# Approximate values from a learned model for real and hypothetical materials (not simulated directly)

CaZr0.5Hf0.5O3/LaGaO3 heterostructure, (001) orientation, at the in-plane lattice constant of K0.5Ag0.5SbO3 by an ML model of a dielectric-dependent hybrid with spin–orbit coupling (remark: this method failed a lab check) → ΔE_c (LaGaO3 relative to CaZr0.5Hf0.5O3) -0.34 eV
Y0.5Bi0.5InO3/LaAl0.5Sc0.5O3 heterostructure, (001) orientation, at the in-plane lattice constant of Sr0.5Pb0.5HfO3 by an ML model of a dielectric-dependent hybrid with spin–orbit coupling (remark: this method failed a lab check) → ΔE_c (LaAl0.5Sc0.5O3 relative to Y0.5Bi0.5InO3) 1.20 eV
β-Al0.5In0.25Ga1.25O3/β-Al0.75In0.25GaO3 on β-Ga2O3(010) by an ML model of a dielectric-dependent hybrid with spin–orbit coupling (remark: this method failed a lab check) → ΔE_c (β-Al0.75In0.25GaO3 relative to β-Al0.5In0.25Ga1.25O3) 0.29 eV
Ba0.5Pb0.5Hf0.25Ti0.75O3/CaZrO3 heterostructure, (001) orientation, at the in-plane lattice constant of La0.5Y0.5ScO3 by an ML model of a dielectric-dependent hybrid with spin–orbit coupling (remark: this method failed a lab check) → ΔE_c (CaZrO3 relative to Ba0.5Pb0.5Hf0.25Ti0.75O3) 2.31 eV
SrTi0.75Ge0.25O3/PbSn0.5Ti0.5O3 heterostructure, (001) orientation, at the in-plane lattice constant of PrScO3 by an ML model of a dielectric-dependent hybrid with spin–orbit coupling (remark: this method failed a lab check) → ΔE_c (PbSn0.5Ti0.5O3 relative to SrTi0.75Ge0.25O3) 0.28 eV
Ba0.5Pb0.5HfO3/LaIn0.5Lu0.5O3 heterostructure, (001) orientation, at the in-plane lattice constant of KNbO3 by an ML model of a dielectric-dependent hybrid with spin–orbit coupling (remark: this method failed a lab check) → ΔE_c (LaIn0.5Lu0.5O3 relative to Ba0.5Pb0.5HfO3) 2.15 eV
β-Al0.75In0.5Ga0.75O3/β-Al0.25In0.25Ga1.5O3 heterostructure, (010) orientation, at the in-plane lattice constant of β-In0.25Ga1.75O3 by an ML model of a dielectric-dependent hybrid with spin–orbit coupling (remark: this method failed a lab check) → ΔE_c (β-Al0.25In0.25Ga1.5O3 relative to β-Al0.75In0.5Ga0.75O3) -0.02 eV
Sr0.5Ca0.5SnO3/K0.5Ag0.5Nb0.5Sb0.5O3 heterostructure, (001) orientation, at the in-plane lattice constant of BiAl0.75Sc0.25O3 by an ML model of a dielectric-dependent hybrid with spin–orbit coupling (remark: this method failed a lab check) → ΔE_c (K0.5Ag0.5Nb0.5Sb0.5O3 relative to Sr0.5Ca0.5SnO3) -0.19 eV
PbTi0.25Ge0.75O3/LaAlO3 heterostructure, (001) orientation, at the in-plane lattice constant of SrTiO3 by an ML model of a dielectric-dependent hybrid with spin–orbit coupling (remark: this method failed a lab check) → ΔE_c (LaAlO3 relative to PbTi0.25Ge0.75O3) 1.82 eV
SrSnO3/SrHfO3 heterostructure, (001) orientation, at the in-plane lattice constant of KNbO3 by an ML model of a dielectric-dependent hybrid with spin–orbit coupling (remark: this method failed a lab check) → ΔE_c (SrHfO3 relative to SrSnO3) 2.10 eV
KNbO3/K0.5Na0.5SbO3 heterostructure, (001) orientation, at the in-plane lattice constant of K0.5Ag0.5Ta0.75Sb0.25O3 by an ML model of a dielectric-dependent hybrid with spin–orbit coupling (remark: this method failed a lab check) → ΔE_c (K0.5Na0.5SbO3 relative to KNbO3) -1.32 eV
CaTiO3/Ba0.5Ca0.5Zr0.25Hf0.75O3 on PbSnO3(001) by an ML model of a dielectric-dependent hybrid with spin–orbit coupling (remark: this method failed a lab check) → ΔE_c (Ba0.5Ca0.5Zr0.25Hf0.75O3 relative to CaTiO3) 1.69 eV
Sr0.5Pb0.5HfO3/KTa0.25Nb0.75O3 heterostructure, (001) orientation, at the in-plane lattice constant of Ba0.5Pb0.5TiO3 by an ML model of a dielectric-dependent hybrid with spin–orbit coupling (remark: this method failed a lab check) → ΔE_c (KTa0.25Nb0.75O3 relative to Sr0.5Pb0.5HfO3) -1.81 eV
β-Al1.25Ga0.75O3/β-Al1.5In0.5O3 heterostructure, (−201) orientation, at the in-plane lattice constant of β-Al1.5Ga0.5O3 by an ML model of a dielectric-dependent hybrid with spin–orbit coupling (remark: this method failed a lab check) → ΔE_c (β-Al1.5In0.5O3 relative to β-Al1.25Ga0.75O3) -0.24 eV
Na0.5Ag0.5NbO3/NaTaO3 heterostructure, (001) orientation, at the in-plane lattice constant of BaTiO3 by an ML model of a dielectric-dependent hybrid with spin–orbit coupling (remark: this method failed a lab check) → ΔE_c (NaTaO3 relative to Na0.5Ag0.5NbO3) 0.76 eV
β-Al2O3/β-Al0.5Ga1.5O3 heterostructure, (−201) orientation, at the in-plane lattice constant of β-Al0.25Ga1.75O3 by an ML model of a dielectric-dependent hybrid with spin–orbit coupling (remark: this method failed a lab check) → ΔE_c (β-Al0.5Ga1.5O3 relative to β-Al2O3) -1.38 eV
β-Al1.25In0.5Ga0.25O3/β-Al0.25In0.5Ga1.25O3 on β-Ga2O3(001) by an ML model of a dielectric-dependent hybrid with spin–orbit coupling (remark: this method failed a lab check) → ΔE_c (β-Al0.25In0.5Ga1.25O3 relative to β-Al1.25In0.5Ga0.25O3) -0.62 eV
β-Al1.25Ga0.75O3/β-Al0.5In0.25Ga1.25O3 heterostructure, (001) orientation, at the in-plane lattice constant of β-Ga2O3 by an ML model of a dielectric-dependent hybrid with spin–orbit coupling (remark: this method failed a lab check) → ΔE_c (β-Al0.5In0.25Ga1.25O3 relative to β-Al1.25Ga0.75O3) -0.91 eV
β-Ga2O3/β-In0.5Ga1.5O3 on β-In0.25Ga1.75O3(010) by an ML model of a dielectric-dependent hybrid with spin–orbit coupling (remark: this method failed a lab check) → ΔE_c (β-In0.5Ga1.5O3 relative to β-Ga2O3) -0.40 eV
Sr0.5Pb0.5SnO3/PbSnO3 on Ba0.5Ca0.5Zr0.25Hf0.75O3(001) by an ML model of a dielectric-dependent hybrid with spin–orbit coupling (remark: this method failed a lab check) → ΔE_c (PbSnO3 relative to Sr0.5Pb0.5SnO3) -0.07 eV
LaGa0.5Lu0.5O3/LaScO3 heterostructure, (001) orientation, at the in-plane lattice constant of CaSnO3 by an ML model of a dielectric-dependent hybrid with spin–orbit coupling (remark: this method failed a lab check) → ΔE_c (LaScO3 relative to LaGa0.5Lu0.5O3) -0.61 eV
β-Al1.25Ga0.75O3/β-Al0.5Ga1.5O3 heterostructure, (001) orientation, at the in-plane lattice constant of β-Ga2O3 by an ML model of a dielectric-dependent hybrid with spin–orbit coupling (remark: this method failed a lab check) → ΔE_c (β-Al0.5Ga1.5O3 relative to β-Al1.25Ga0.75O3) -0.72 eV
La0.5Bi0.5AlO3/PbTi0.25Ge0.75O3 on LSAT(001) by an ML model of a dielectric-dependent hybrid with spin–orbit coupling (remark: this method failed a lab check) → ΔE_c (PbTi0.25Ge0.75O3 relative to La0.5Bi0.5AlO3) -0.72 eV
β-Al0.75Ga1.25O3/β-Al1.5In0.5O3 heterostructure, (010) orientation, at the in-plane lattice constant of β-Al0.5Ga1.5O3 by an ML model of a dielectric-dependent hybrid with spin–orbit coupling (remark: this method failed a lab check) → ΔE_c (β-Al1.5In0.5O3 relative to β-Al0.75Ga1.25O3) -0.04 eV